Machine-learning estimates, not calculations

Within ML-estimated hybrid DFT (HSE06), the complex formed by beryllium incorporated on the hafnium sublattice and sulfur incorporated on the oxygen sublattice in monoclinic HfO2 (remark: shallow levels aren't counted) is found to have a transition level ε(0/2-) measured from the VBM of 2.8 eV.

Within ML-estimated hybrid DFT (HSE06), the complex formed by arsenic incorporated on the nitrogen sublattice and a missing nitrogen atom in AlN (remark: shallow levels aren't counted) is found to have a transition level ε(1-/2-) measured from the VBM of 5.37 eV.

Within estimated hybrid DFT (HSE06), Sc on Si's site next to Se on Si's site in 4H-SiC (P63mc) (remark: shallow levels aren't counted) is found to have a transition level ε(1+/0) measured from the VBM of 2.31 eV.